Estimated by a model fitted to DFT

Within ML-predicted r2SCAN+rVV10, I4/mcm W5Si3(101) on Fddd TiSi2(001) is found to have a work of separation of 3.8 J/m².
Within ML-predicted r2SCAN+rVV10, P63/mmc Mg(10-11) on Pm-3m YbHg(110) is found to have a work of separation of 1.6 J/m².
Within ML-predicted r2SCAN+rVV10, Zn(0001) on MgSiN2(100) (β-NaFeO2 structure) (remark: this method failed its lab check) is found to have a work of separation of 1.4 J/m².
Within ML-predicted r2SCAN+rVV10, the Ru$_{5}$Si$_{3}$ (110)/strontium titanate (110) interface (remark: this method failed a lab check: work of separation) is found to have a work of separation of 1.8 J/m².